{"formula": "In2MoO10Te2", "sg": "P21/c", "case": "tin substituting for indium", "xc": "ML-HSE", "remark": "further charges may be stable", "acceptor ionization energy (-/0) [eV]": 3.57}